At the ML-DFT (r2SCAN) level, a (111)-oriented surface of monoclinic MnCuAu4 (C2/m) shows a surface energy of 1.13 J m-2.
According to ML-r2SCAN+rVV10, tetragonal Mg3Hg(SO4)4 (P-4m2) (remark: without LO-TO splitting) has a highest-frequency Γ mode without LO–TO splitting of 1253 cm-1.
According to ML-r2SCAN with HSE06 band edges, LaPd3/InAlAs2(001) (remark: this method failed a lab check) has an electron Schottky barrier of 0.44 eV.
According to ML-DFT (r2SCAN), orthorhombic HoCoGe2 (Cmcm) has a bulk elastic modulus of 117 GPa.
According to ML-HSE06 with spin–orbit coupling, the Al0.5625Ga0.4375As0.875Sb0.125/AlAs heterojunction (substrate: Si(001)) (remark: this method failed a lab check) has a conduction band step from Al0.5625Ga0.4375As0.875Sb0.125 to AlAs of -0.17 eV.
According to ML-DFT (r2SCAN), a neutral V vacancy in V3As (Pm-3n) (V-rich) has an E_form of 2.27 eV.
According to ML-DFT (r2SCAN), orthorhombic BaAc2O4 (Pnma) has a predicted bandgap of 3.38 eV.
According to ML-r2SCAN+D3, melt-quenched amorphous Ge-Si-Te-Se-Ga (19 at.% Si, 18 at.% Te, 15 at.% Se and 6 at.% Ga, balance Ge) (remark: a learned potential made the glass) has a formation energy of -0.04 eV per atom.
At the ML-DFT (r2SCAN) level, KCa2Nb3O10 (P21) shows a rigidity modulus of 46.5 GPa.
At the ML-r2SCAN with HSE06 band edges level, Rh3Se8 on 4H-SiC(0001) (remark: this method failed a lab check) shows an electron Schottky barrier of 0.76 eV.
According to ML-r2SCAN with HSE06 band edges, F substituting for O in monoclinic YVO4 (P21/c) (growth conditions most conducive to defect formation) (remark: further charges may be stable) has a midgap formation energy of -0.03 eV.
At the ML-DFT (r2SCAN) level, crystalline Re3MoC4 on amorphous ZrO2 (remark: a learned potential made the glass) shows an unrelaxed work of separation of 1.96 J m-2.